Neural-network predictions for possibly hypothetical materials (not first-principles results):

With ML-r²SCAN+rVV10, we obtain for amorphous Zr72Sr28 oxynitride with 52% N (remark: a learned potential made the glass) a ΔEf of -2.48 eV per atom.
Calculations on glassy Zr-P-Sr-O (cation ratio Zr:P:Sr = 59:35:6) with ML-r²SCAN+rVV10 (remark: a learned potential made the glass) yield a ΔEf of -3.25 eV per atom.
Calculations on glassy Zn₃₀.₃Si₁₃.₆O₅₃.₃N₂.₈ with ML-r²SCAN+rVV10 (remark: a learned potential made the glass) yield a ΔEf of -2.05 eV per atom.
With ML-r²SCAN+rVV10, we obtain for glassy W-Ti-Sr-O (cation ratio W:Ti:Sr = 54:30:16) (remark: a learned potential made the glass) a ΔEf of -2.67 eV per atom.
With ML-r²SCAN+rVV10, we obtain for glassy Si-La-B-Al-O (cation ratio Si:La:B:Al = 33:31:24:12) (remark: a learned potential made the glass) a ΔEf of -3.20 eV per atom.
Calculations on glassy Mg₃₁Al₂₂.₄O₁₀.₇N₃₅.₉ with ML-r²SCAN+rVV10 (remark: a learned potential made the glass) yield a ΔEf of -1.57 eV per atom.
Calculations on amorphous As28Ge19Se53 with ML-r²SCAN+rVV10 (remark: a learned potential made the glass) yield a ΔEf of -0.10 eV per atom.
With ML-r²SCAN+rVV10, we obtain for amorphous Al25Bi40H35 at 2.031 g/cm³ (remark: a learned potential made the glass) a ΔEf of -0.07 eV per atom.
With ML-r2SCAN meta-GGA, we obtain for glassy cobalt-silicon-boron (58 at.% Co, 26 at.% Si and 16 at.% B) (remark: a learned potential made the glass) a ΔEf of -0.15 eV per atom.
Calculations on amorphous Ga62In10Te28 with ML-r²SCAN+rVV10 (remark: a learned potential made the glass) yield a ΔEf of -0.05 eV per atom.
Calculations on amorphous Sn50Ge29W21 oxide with ML-r²SCAN+rVV10 (remark: a learned potential made the glass) yield a ΔEf of -1.80 eV per atom.
Calculations on amorphous Zr74Ni26 oxynitride with 42% N with ML-r²SCAN+rVV10 (remark: a learned potential made the glass) yield a ΔEf of -2.43 eV per atom.
With ML-r²SCAN+rVV10, we obtain for amorphous Ta66Mg34 oxide (remark: a learned potential made the glass) a ΔEf of -3.04 eV per atom.
With ML-r²SCAN+rVV10, we obtain for glassy Al₃₂.₉Hf₆.₇O₅₅.₆N₄.₈ (remark: a learned potential made the glass) a ΔEf of -3.14 eV per atom.
With ML-r²SCAN+rVV10, we obtain for glassy Ti-Zr-La-Hf-O (cation ratio Ti:Zr:La:Hf = 66:14:11:9) (remark: a learned potential made the glass) a ΔEf of -3.48 eV per atom.
Calculations on glassy Ta₂₉.₈Al₁.₉O₅₀.₆N₁₇.₈ with ML-r²SCAN+rVV10 (remark: a learned potential made the glass) yield a ΔEf of -2.56 eV per atom.
With ML-r²SCAN+rVV10, we obtain for glassy silver-germanium-antimony-selenium (14 at.% Ag, 11 at.% Ge, 17 at.% Sb and 58 at.% Se) (remark: a learned potential made the glass) a ΔEf of -0.16 eV per atom.
Calculations on glassy Sc-La-Hf-O (cation ratio Sc:La:Hf = 39:35:26) with ML-r²SCAN+rVV10 (remark: a learned potential made the glass) yield a ΔEf of -3.77 eV per atom.
With ML-r²SCAN+rVV10, we obtain for glassy germanium-antimony-tellurium (42 at.% Ge, 23 at.% Sb and 35 at.% Te) (remark: a learned potential made the glass) a ΔEf of 0.10 eV per atom.
With ML-r²SCAN+rVV10, we obtain for glassy arsenic-tellurium-sulfur (46 at.% As, 35 at.% Te and 19 at.% S) (remark: a learned potential made the glass) a ΔEf of 0.06 eV per atom.
With ML-r²SCAN+rVV10, we obtain for glassy Zr-Mg-O (cation ratio Zr:Mg = 61:39) (remark: a learned potential made the glass) a ΔEf of -3.43 eV per atom.
With ML-r²SCAN+rVV10, we obtain for amorphous Si54P46 oxide (remark: a learned potential made the glass) a ΔEf of -2.62 eV per atom.
Calculations on glassy silver-antimony-tellurium-selenium (3 at.% Ag, 45 at.% Sb, 16 at.% Te and 36 at.% Se) with ML-r²SCAN+rVV10 (remark: a learned potential made the glass) yield a ΔEf of -0.08 eV per atom.
With ML-r²SCAN+rVV10, we obtain for glassy germanium-antimony-tellurium-sulfur (13 at.% Ge, 25 at.% Sb, 39 at.% Te and 23 at.% S) (remark: a learned potential made the glass) a ΔEf of -0.07 eV per atom.
Calculations on glassy Zn-Sn-Ga-O (cation ratio Zn:Sn:Ga = 72:17:11) with ML-r²SCAN+rVV10 (remark: a learned potential made the glass) yield a ΔEf of -1.65 eV per atom.
Calculations on glassy germanium-arsenic-selenium (28 at.% Ge, 25 at.% As and 47 at.% Se) with ML-r²SCAN+rVV10 (remark: a learned potential made the glass) yield a ΔEf of -0.09 eV per atom.
Calculations on glassy Sn-Mg-In-O (cation ratio Sn:Mg:In = 52:34:14) with ML-r²SCAN+rVV10 (remark: a learned potential made the glass) yield a ΔEf of -2.08 eV per atom.
Calculations on glassy Hf₂₄Si₁₆O₁₉.₈N₄₀.₂ with ML-r²SCAN+rVV10 (remark: a learned potential made the glass) yield a ΔEf of -2.07 eV per atom.
With ML-r²SCAN+rVV10, we obtain for amorphous B53H35N12 at 1.966 g/cm³ (remark: a learned potential made the glass) a ΔEf of -0.16 eV per atom.
Calculations on amorphous Sb23Se61S16 with ML-r²SCAN+rVV10 (remark: a learned potential made the glass) yield a ΔEf of -0.05 eV per atom.
Calculations on glassy silicon-phosphorus-sulfur (26 at.% Si, 32 at.% P and 42 at.% S) with ML-r²SCAN+rVV10 (remark: a learned potential made the glass) yield a ΔEf of -0.33 eV per atom.
With ML-r²SCAN+rVV10, we obtain for amorphous Si55B23Y22 oxide (remark: a learned potential made the glass) a ΔEf of -3.07 eV per atom.